Machine-learning estimates, not calculations

Fm-3m Ni(110) on R-3m KErS2(10-14) / estimated r2SCAN+rVV10 (remark: this method failed a lab check: work of separation) / ideal work of separation (W_sep): 1.5 J m-2
VFeSb(110)/Ca3WO6(010) stack / estimated r2SCAN+rVV10 / ideal work of separation (W_sep): 1.9 J m-2
LaNi2(111)/Si(111) stack / estimated r2SCAN+rVV10 (remark: this method failed a lab check: work of separation) / ideal work of separation (W_sep): 2.8 J m-2
Co2B(211)/NbB(010) stack / estimated r2SCAN+rVV10 / ideal work of separation (W_sep): 5.1 J m-2
Y(0001) coating on Pd2Si(0001) / estimated r2SCAN+rVV10 (remark: this method has passed no lab check, and failed one on pairs that react) / separation work: 3.5 J m-2
P6/mmm TaB2(10-12) on Pca21 PtGeSe(010) / estimated r2SCAN+rVV10 (remark: this method failed a lab check: work of separation) / ideal work of separation (W_sep): 2.2 J m-2
Os(0001) on Mg-ended MgB2(0001) (aluminium diboride structure) / estimated r2SCAN+rVV10 (remark: this method has passed no lab check, and failed one on pairs that react) / separation work: 3.6 J m-2
Fm-3m ThN(111) on F-43m ScAuSn(110) / estimated r2SCAN+rVV10 (remark: this method failed a lab check: work of separation) / ideal work of separation (W_sep): 2.7 J m-2
Ce(001) coating on CaTiO3(001) / estimated r2SCAN+rVV10 (remark: this method failed a lab check: a work of adhesion's change between two substrates) / separation work: 2 J m-2
Ba3SnO(110)/V2AlC(0001) stack / estimated r2SCAN+rVV10 / ideal work of separation (W_sep): 1.3 J m-2
P63/mcm Nb5N6(0001) on P-6m2 TaN(11-20) / estimated r2SCAN+rVV10 / ideal work of separation (W_sep): 2.2 J m-2
TiB(101)/ZrMo2(100) stack / estimated r2SCAN+rVV10 / ideal work of separation (W_sep): 4.5 J m-2
Pm-3n Nb3Sn(110) on Fm-3m Ca(100) / estimated r2SCAN+rVV10 / ideal work of separation (W_sep): 2 J m-2
R-3 CaSnO3(10-14) on Pnma NdScO3(100) / estimated r2SCAN+rVV10 / ideal work of separation (W_sep): 2.2 J m-2
Pb(111) on AlF3(11−20) (rhombohedral trifluoride structure) / estimated r2SCAN+rVV10 (remark: this method failed a lab check: a work of adhesion's change between two substrates) / separation work: 0.2 J m-2
SrSb2O6(10-12)/Cu2HgGeS4(001) stack / estimated r2SCAN+rVV10 / ideal work of separation (W_sep): 0.8 J m-2